Predictions of a model fitted to DFT for possibly hypothetical materials:

Calculations on C₁₂H₂₄Cl₂CuI₆O₇ (space group C2) with ML-HSE yield an optical dielectric constant of 3.15.

Calculations on Mg₂O₄Th (space group C2/m) with ML-r²SCANh yield an optical dielectric constant of 3.20.

With ML-r²SCAN, we obtain for barium acetylide (BaC₂) (space group C2/c) an optical dielectric constant of 3.43.

With ML-r²SCAN, we obtain for Cl₂FrKO₈ (space group R-3m) an optical dielectric constant of 2.21.

Calculations on Al₂Ba₂CaSb₄ (space group Pmn2₁) with ML-r²SCAN yield an ε∞ (r2SCAN) of 10.8.

Calculations on AlLiLu₂S₄Se (space group P-1) with ML-r²SCAN yield an ε∞ (r2SCAN) of 5.24.

Calculations on As₂CdNiO₈Sb₂ (space group Cm) with ML-HSE yield an optical dielectric constant of 4.16.

With ML-HSE, we obtain for ordered Cd₀.₂₅Mg₀.₇₅Te (space group P-43m) an optical dielectric constant of 5.49.

With ML-r²SCAN, we obtain for Li3SrBePN4 (space group P21) an optical dielectric constant of 4.36.

Calculations on CdMg₁₄O₁₆Zn (space group Pmmm) with ML-r²SCAN yield an optical dielectric constant of 3.24.

Calculations on O₈SnW₂ (space group P2₁3) with ML-r²SCAN yield an ε∞ (r2SCAN) of 3.17.

Calculations on AgLuSe₃Sr (space group Cmcm) with ML-r²SCAN yield an ε∞ (r2SCAN) of 6.74.

With ML-r²SCAN, we obtain for Hg₂Lu₄O₁₁W (space group P2₁/m) an optical dielectric constant of 4.78.

Calculations on CaCuMgSe₄V (space group P1) with ML-r²SCAN yield an optical dielectric constant of 9.0.

Calculations on sodium cobalt oxide (NaCoO₂) (space group I-42d) with ML-r²SCAN+U and HSE06 yield an optical dielectric constant of 4.10.

With ML-HSE, we obtain for Ba₅BrF₁₉OSi₃ (space group P4/nmm) an optical dielectric constant of 2.31.

With ML-HSE, we obtain for BaF₅Ti (space group C2/c) an optical dielectric constant of 2.13.

Calculations on MnAl2O4 (space group Imma) with ML-HSE yield an optical dielectric constant of 3.30.

Calculations on C₂F₃O₆YYb₂ (space group Pbcn) with ML-r²SCAN yield an optical dielectric constant of 3.55.

Calculations on AlBMg₂Se₄ (space group I-42m) with ML-r²SCAN yield an optical dielectric constant of 5.50.

With ML-r²SCAN, we obtain for LiGe2N3 (space group Cmc21) an optical dielectric constant of 4.73.

With ML-HSE, we obtain for CdO₈Ta₂Ti (space group C2/c) an optical dielectric constant of 4.69.

Calculations on CdO₆WZn₂ (space group P-1) with ML-HSE yield an optical dielectric constant of 3.85.

Calculations on As₁₁Hg₂P₃Sn₃Zn₅ (space group P-1) with ML-r²SCAN yield an ε∞ (r2SCAN) of 15.7.